Ba2MgGa6O12 (R-3, No. 148) (T/K = 300) was studied in ML-DFT (r2SCAN), where its lattice thermal conductivity without isotope scattering equals 4.1 W/mK.
Cd3In2S6 (R3) was studied in ML-r2SCAN+rVV10, where its mean κ_lat at room temperature with no phonon–isotope scattering (r2SCAN phonon BTE) equals 3.13 W/mK.